Formula	Space group	System	Method	Remark	Result
copper orthoborate	C2/m, #12	-	ML-r2SCAN+U	-	electron effective mass m* 8.6 m0
AgAlTeS	I212121	-	ML-r²SCAN	-	ΔHf -0.63 eV per atom
amorphous Y60Zr40 oxide	-	-	ML-r2SCAN+rVV10	a learned potential made the glass	elastic modulus 124 GPa
SrCu3Ga	Pa-3, #205	-	ML-r²SCAN	-	predicted electronic band gap 0.00 eV
Si(110)/TiB2 interface, with Se segregation	-	-	ML-r2SCAN with HSE06 band edges	this method failed a lab check	n-type Schottky barrier 0.31 eV
(10-14) MgSi(BO3)2 surface	R-3, #148	-	ML-r²SCAN	-	valence band maximum below the vacuum level 7.56 eV
monoclinic ZnWO4(111)/tetragonal Ga2AsP(001) [zincblende (100)] stack	-	-	ML-r2SCAN+rVV10	this method failed a lab check	interface separation energy 0.78 J m⁻²
Al4W5ReN12	Amm2	(010) surface	ML-r²SCAN	-	work function Φ 4.21 eV
a-Al0.5Zr0.5O1.5N0.17/GaN interface	-	-	ML-r2SCAN with hybrid band edges	a learned potential made the glass; this method failed a lab check	conduction band offset Ec(Al0.5Zr0.5O1.5N0.17) − Ec(GaN) 1.63 eV
(101) Li3AuO3 surface	P4_2/mnm, #136	-	ML-r2SCAN+U	-	valence band maximum below the vacuum level 4.98 eV
Pt(001) bonded to BaO-terminated BaTiO3(001) (cubic perovskite structure)	-	-	ML-r2SCAN+rVV10 with HSE06 band edges	-	n-type Schottky barrier 1.92 eV
ZnInAsTe	Pca21	V on In's site	ML-HSE	further charges may be stable	ε(0/+) − Ev 0.01 eV
technetium heptoxide	P2_12_12_1, #19	-	ML-HSE	-	predicted electronic band gap 3.72 eV
ZrSb2O6	P-31m, #162	migration of the zirconium vacancy, ion charge: 2, path: the easiest	ML-HSE06 on a learned potential's paths	-	migration barrier 3.23 eV
silver gallium telluride	P2_1/c, #14	-	ML-r2SCAN and r2SCAN+rVV10	-	ε_inf 10.2
a-Al0.8Ta0.14La0.06O1.64	-	-	ML-r²SCAN	a learned potential made the glass	static relative permittivity εr 11.2